Y5Sn3/CdZnTe2(001); ML-DFT (r2SCAN); specific interfacial energy: -0.78 J/m2